Predictions of a model fitted to DFT

Calculations on RhPd9In2 in P4/mmm with ML-DFT (r2SCAN) yield a plasma energy ħω_p of 3.5 eV.